| formula | space group | functional | result |
|---|---|---|---|
| Nb4VTe4 | P2/m | ML-DFT (r2SCAN) | elastic constant C66 27.1 GPa |
| BaGeTl₂S₆ | P1, no. 1 | ML-DFT (r2SCAN) | total IR intensity 2870 km/mol |
| Ni₁₆GeSi₁₅O₄₈ | P1, no. 1 | ML-r2SCAN+U | elastic constant C11 225 GPa |
| BaGeIn2S6 | P1 | ML-r2SCAN+SOC | magnitude of the conduction-band spin splitting 0.5 meV |